Does anyone have the ML-estimated band gap of Cs2Cd3I8 handy?
It's 3.22 eV.
Does anyone have the ML-estimated band gap of Er2HgO4 handy?
It's 2.68 eV.
Does anyone have the ML-estimated band gap of Ge0.4Sn0.6As handy?
It's 0.48 eV.
Does anyone have the ML-estimated band gap of Rb1.98Cu0.02P2PdSe6 handy?
It's 1.36 eV.
Does anyone have the ML-estimated band gap of Li0.44Cu1.56SnZnS4 handy?
It's 1.73 eV.
Does anyone have the ML-estimated band gap of NaCa2O2 handy?
It's 0.37 eV.
Does anyone have the ML-estimated band gap of LiIn2CuTe4 handy?
It's 1.78 eV.
Does anyone have the ML-estimated band gap of Cs3Pt2SiSe11 handy?
It's 2.19 eV.